Estimates for ideal, clean interfaces

| Crystal | Theory | Remark | W_sep [J m⁻²] |
|---|---|---|---|
| hexagonal close-packed Lu(10-11)/orthorhombic BaPd(010) | estimated r2SCAN+rVV10 | - | 1.67 |
| hexagonal LaSeF(10-12)/tetragonal BaTiO3(110) | estimated r2SCAN+rVV10 | - | 1.49 |
| monoclinic TaSb2(001)/trigonal AgScSe2(10-12) | estimated r2SCAN+rVV10 | this method failed a lab check: work of separation | 1.49 |
| cubic HfB12(111)/cubic YbHg(110) | estimated r2SCAN+rVV10 | - | 3.27 |
| Ir(111) deposited on NbB(010) (CrB structure) | estimated r2SCAN+rVV10 | this method has passed no lab check, and failed one on pairs that react | 5.48 |
| R-3m KTbS2(10-14) on Imma BaPbO3(001) | estimated r2SCAN+rVV10 | - | 0.93 |
| fcc Cu(111)/tetragonal TiAl(001) | estimated r2SCAN+rVV10 | - | 4.06 |
| tetragonal LiOH(001)/rhombohedral RbErO2(0001) | estimated r2SCAN+rVV10 | - | 0.16 |
| rhombohedral Y2C(0001)/hexagonal Hf3Al3C5(0001) | estimated r2SCAN+rVV10 | - | 2.4 |
| Ir(001) on TiAl-ended Ti3AlC(001) (antiperovskite structure) | estimated r2SCAN+rVV10 | this method has passed no lab check, and failed one on pairs that react | 5.52 |
| tetragonal NbTe4(100)/tetragonal MoSi2(101) | estimated r2SCAN+rVV10 | - | 1.09 |
| hexagonal Ru(10-10)/cubic ZrB12(100) | estimated r2SCAN+rVV10 | - | 4.73 |